Estimates, from a fitted model

Columns: ML-estimated energy of formation [eV/atom]; ML-estimated atomic volume Ω [Å³]; ML-estimated Debye characteristic temperature [K]
NOSb is -0.48, 17.9, 232
FeO₃Zr is -2.81, 11.4, 491
Ge₀.₈₉₇₃Ba₀.₀₉₉₇Se (space group Pnma) is -0.46, 25, 214
InN₃Nd₂ is -1.16, 15.6, 388
CdCl₃Li is -1.64, 22, 217
MoO₅Sn₂ is -1.80, 15.6, 270
K4Cs2I4O17 is -1.02, 18.3, 220
Al₂O₁₂Si₃Zn₃ is -2.88, 9.5, 675
Y₀.₂₅Gd₀.₇₅CoO₂.₉₆₈ is -2.63, 10.6, 505
BrNi3 (space group P63/mmc) is -0.20, 14.4, 269
MnNi₂O₁₆P₄Zn₃ is -2.23, 11.5, 479
Ba₄Br₇H₁₂K₃O₁₄ is -1.57, 16.9, 215
Li₆Si₄Zn₃Zr is -0.36, 15.6, 473
Na2P2O4 is -2.23, 13.8, 392
Li6AsS5Cl is -1.21, 18.8, 337
GdCo₀.₇Fe₀.₃O₂.₉₆₈ is -2.66, 11.1, 437